Estimates, from a fitted model

Columns: ML-estimated room-temperature thermal conductivity [W/m·K]; ML-estimated heat of formation [eV atom⁻¹]; ML-estimated shear modulus μ [gigapascals]; ML-estimated melting temperature [K]; ML-estimated Debye temperature [kelvin]
Ga2SrAs2 | 4.1, -0.76, 38.7, 1400, 292
Sc0.97Y0.03BO3 | 18, -3.37, 79, 1900, 704
Zn3Ge2Te6 | 1.8, -0.34, 16.1, 940, 182
Sc2CdO4 | 7.2, -3.20, 61, 2300, 486
tetragonal Cr2Ge3 (No. 116) | 3.9, -0.09, 59, 1100, 403
MnTe3P | 3.4, -0.26, 15.0, 930, 161
Cs3Gd2I6Br3 (P-3m1) | 0.46, -1.86, 7.1, 970, 116
Zr3Sb4Pd3 | 3.0, -0.85, 50, 1700, 280